Approximate values from a learned model for real and hypothetical materials (not simulated directly):

[ML-r²SCAN+U] Li8PdO6 (R-3, rhombohedral): bulk modulus B0 = 99 GPa
[ML-r²SCAN+rVV10] GdHBrCl (Immm, orthorhombic): bulk modulus B0 = 26.5 GPa